# Machine-learning estimates for real and hypothetical materials

Formula	Symmetry	System	Theory	Remark	Result
amorphous silicon boron phosphorus oxide (Si0.46B0.46P0.08O1.81)	-	-	ML-r2SCAN+rVV10	a learned potential made the glass	material density 2.1 g cm⁻³
monoclinic InAl4BN6	Cm, monoclinic	-	ML-HSE06 hybrid DFT	-	ion-clamped dielectric constant 4.6
tetragonal Li2HgSnTe4 (lithium mercury tin telluride)	I-4, tetragonal	V_Li defect	ML-DD-RSH-CAM	further charges may be stable	(-/0) acceptor level above the valence band 0.2 eV
amorphous Sb10As9Ge12Se69	-	-	ML-r2SCAN+D3	a learned potential made the glass	energy of formation -0.1 eV/atom
CuAl2 deposited on 4H-SiC (000-1)	-	-	ML-r2SCAN meta-GGA	-	γ_int 1.6 J m-2
hexagonal Zr3Ta2P2Ru4	P63/mcm, hexagonal	-	ML-r2SCAN meta-GGA	-	shear modulus of elasticity 86 GPa
a-P-Se-Ge-Te (39 at.% Se, 11 at.% Ge and 7 at.% Te, balance P)	-	-	ML-r2SCAN+rVV10	a learned potential made the glass	material density 3.8 g cm⁻³
tetragonal MnS2 (manganese sulfide)	I41/amd, tetragonal	(101)-oriented surface	ML-r2SCAN meta-GGA	-	VBM depth below vacuum 5.9 eV
Ga4SnO7	Pmn21	Sb on Sn's site	ML-HSE06 hybrid DFT	further charges may be stable	(0/+) donor level above the valence band 2.9 eV
a-Te-Ge-Sb-S (30 at.% Ge, 16 at.% Sb and 14 at.% S, balance Te)	-	-	ML-r2SCAN with HSE06's shift	a learned potential made the glass; this method failed a lab check	estimated Tauc gap 0.6 eV
a-Se-Si-As (19 at.% Si and 18 at.% As, balance Se)	-	-	an ML model of a learned potential	-	mass density ρm 3.5 g cm⁻³
monolayer HfSe2 on NiSi2(111)	-	-	ML-r2SCAN+rVV10 with HSE06 band edges	this method failed a lab check	Ec − EF at the interface 0.3 eV
BeO (10-10) (P63mc) grown on Bi2O2Se (101) (I4/mmm)	-	-	ML-r2SCAN+rVV10 with HSE06 band edges	-	Ev(BeO) - Ev(Bi2O2Se) -3.3 eV
NaHg2TlSe4	I-42m	-	ML-r2SCAN meta-GGA	-	estimated band gap 0.2 eV
trigonal KHo2CuO4 (potassium holmium copper oxide)	P-3m1, trigonal	-	ML-r2SCAN meta-GGA	-	compression modulus 106 GPa
amorphous SiO2/HfO2 with an oxide layer of 75% C and 25% Eu	-	-	ML-r2SCAN meta-GGA	a learned potential made the glass; this method failed a lab check; the HfO2 is largely crystalline	threshold voltage shift -0.54 V
amorphous silicon germanium yttrium boron oxide (Si0.47Ge0.31Y0.15B0.07O1.89)	-	-	ML-r2SCAN+rVV10	a learned potential made the glass	elastic modulus (E) 62 GPa
Fd-3m YRh2(111) on Pnma SnSe(100)	-	-	ML-r2SCAN+rVV10	this method failed a lab check	W_sep 2.3 J m-2
a-C-Ba (5 at.% Ba, balance C, density 2.369 g/cm³)	-	-	ML-r2SCAN+rVV10	a learned potential made the glass	formation energy E_f 0.5 eV/atom
tetragonal Zn3Au2As (zinc gold arsenide)	P4/mmm, tetragonal	V_Zn⁰ defect, Zn-rich chemical potentials	ML-r2SCAN meta-GGA	-	formation enthalpy 0.0 eV
a-NbON (31.4 at.% Nb, 48.7 at.% O and 19.9 at.% N)	-	-	ML-r2SCAN+rVV10	a learned potential made the glass	elastic modulus (E) 107 GPa
orthorhombic SnBe2Zr9GeN16	Fmm2, orthorhombic	-	ML-r2SCAN meta-GGA	-	lattice contribution to the thermal conductivity at room temperature (directional average, single isotope per element, r2SCAN + BTE) 5 W m⁻¹ K⁻¹
YSi on AlGaN2(000-1)	-	-	ML-r2SCAN with HSE06 band edges	this method failed a lab check	Ec − EF at the interface 1.8 eV
rhombohedral Gd4IrTe3 (gadolinium iridium telluride)	R-3m, rhombohedral	-	ML-r2SCAN+rVV10	-	shear modulus of elasticity 30 GPa
Hg3PuS2F6	C2/m	-	ML-HSE06 hybrid DFT	-	estimated band gap 2.9 eV
trigonal BiF3 (bismuth fluoride)	P-3c1, trigonal	(10-14)-oriented surface, from the bulk band edges	ML-HSE06 hybrid DFT	-	VBM depth below vacuum 9.0 eV
orthorhombic Ta7S8 (tantalum sulfide)	Cmmm, orthorhombic	-	ML-r2SCAN meta-GGA	-	compression modulus 135 GPa
a-SiMgTaON (23.9 at.% Si, 12 at.% Mg, 4 at.% Ta, 40.9 at.% O and 19.2 at.% N)	-	-	ML-HSE06 hybrid DFT	a learned potential made the glass	estimated gap with tail states 4.0 eV
monoclinic C10H10AuClP2S2	C2/c, monoclinic	-	ML-r2SCAN+rVV10	-	effective hole mass 5 m₀
tetragonal Sc-Zr-In compound Sc3Zr2In3	P-42m, tetragonal	-	ML-r2SCAN meta-GGA	-	plasma frequency 2.2 eV
tetragonal Hf5MoC6 (hafnium molybdenum carbide)	P4/mmm, tetragonal	-	ML-r2SCAN meta-GGA	-	shear modulus of elasticity 203 GPa
monoclinic HgCu2SiTe3Se	Cm, monoclinic	Cr_Cu defect, under the most favorable growth conditions for the defect	ML-r2SCAN+rVV10 with HSE06 band edges	further charges may be stable	defect formation enthalpy with the Fermi energy at midgap 1.6 eV